ML estimates for known or invented materials:

ML-r²SCAN with HSE06's shift gives non-crystalline Hf–Te–Al–Zr–O (12 at.% Hf, 12.4 at.% Te, 6.5 at.% Al, 3.4 at.% Zr and 65.6 at.% O) (remark: a learned potential made the glass; this method failed a lab check) an estimated E_Tauc of 4.07 eV.
ML-r²SCAN with HSE06's shift predicts that amorphous Zr61Si39 oxynitride with 20% N (remark: a learned potential made the glass; this method failed a lab check) has an estimated E_Tauc of 4.03 eV.
ML-r²SCAN with HSE06's shift predicts that non-crystalline Hf–Ti–Ta–O (22.7 at.% Hf, 7.6 at.% Ti, 2.6 at.% Ta and 67.1 at.% O) (remark: a learned potential made the glass; this method failed a lab check) has an estimated E_Tauc of 4.34 eV.
ML-r²SCAN with HSE06's shift predicts that non-crystalline Ga–Hf–Ta–O (29.4 at.% Ga, 5.3 at.% Hf, 3 at.% Ta and 62.3 at.% O) (remark: a learned potential made the glass; this method failed a lab check) has an estimated E_Tauc of 4.17 eV.
ML-r²SCAN with HSE06's shift predicts that non-crystalline Nb–Ga–O (21.1 at.% Nb, 10.4 at.% Ga and 68.5 at.% O) (remark: a learned potential made the glass; this method failed a lab check) has an estimated E_Tauc of 4.32 eV.
ML-r²SCAN with HSE06's shift predicts that non-crystalline Ti–Ge–O (22 at.% Ti, 11.3 at.% Ge and 66.7 at.% O) (remark: a learned potential made the glass; this method failed a lab check) has an estimated E_Tauc of 4.25 eV.
ML-r²SCAN with HSE06's shift predicts that amorphous In76Sn16La8 oxide (remark: a learned potential made the glass; this method failed a lab check) has an estimated E_Tauc of 2.25 eV.
ML-r²SCAN with HSE06's shift gives amorphous Ti82Co12Si6 oxide (remark: a learned potential made the glass; this method failed a lab check) an estimated E_Tauc of 3.98 eV.
ML-r²SCAN with HSE06's shift predicts that non-crystalline Si–La–Ca–O (16.4 at.% Si, 14.1 at.% La, 7.6 at.% Ca and 61.8 at.% O) (remark: a learned potential made the glass; this method failed a lab check) has an estimated E_Tauc of 6.13 eV.
ML-r²SCAN with HSE06's shift predicts that amorphous S50Se50 (remark: a learned potential made the glass; this method failed a lab check) has an estimated E_Tauc of 1.79 eV.
ML-r²SCAN with HSE06's shift gives non-crystalline Si–Zr–P–O (16.7 at.% Si, 8.7 at.% Zr, 6.8 at.% P and 67.8 at.% O) (remark: a learned potential made the glass; this method failed a lab check) an estimated E_Tauc of 5.95 eV.
ML-r²SCAN with HSE06's shift gives amorphous Ta80Nb14Ti6 oxide (remark: a learned potential made the glass; this method failed a lab check) an estimated E_Tauc of 4.44 eV.
ML-r²SCAN with HSE06's shift predicts that amorphous Al65Si20Zr15 oxynitride with 7% N (remark: a learned potential made the glass; this method failed a lab check) has an estimated E_Tauc of 5.09 eV.
ML-r²SCAN with HSE06's shift gives amorphous Ge55Te33Se12 (remark: a learned potential made the glass; this method failed a lab check) an estimated E_Tauc of 0.38 eV.
ML-r²SCAN with HSE06's shift gives amorphous Ge4As76Ta20 (remark: a learned potential made the glass; this method failed a lab check) an estimated E_Tauc of 1.55 eV.
ML-r²SCAN with HSE06's shift predicts that non-crystalline SnAsSeS (atomic ratio Sn:As:Se:S = 19:21:48:12) (remark: a learned potential made the glass; this method failed a lab check) has an estimated E_Tauc of 1.23 eV.